Estimates for ideal, clean interfaces

Q: What does ML-predicted r2SCAN+rVV10 give for hexagonal AlB2(0001) grown on antifluorite Ir2P(111)?
A: The work of separation (WoS) is 4.22 J m-2.